Output of a DFT surrogate for materials that may not exist (not simulated directly).

When Al7N33Ta7Ti7Zr8 [P-4m2] is calculated with ML-DFT (PBEsol), the formation energy is -1.57 eV per atom. When the interchange of one Al atom and one In atom in ordered In0.875Al0.125P [F-43m] (charge: 0) is calculated with ML-DFT (r2SCAN), the energy to exchange two nearby atoms is -0.20 eV. We ran ML-DFT (r2SCAN) on molybdenum disilicide on top of O-terminated diamond(001) and found that its interface energy is -1.45 J/m². We ran ML-r2SCAN+rVV10 on amorphous Si37Zr34Ti29 oxide (remark: a learned potential made the glass) and found that its density is 3.75 g/cm³.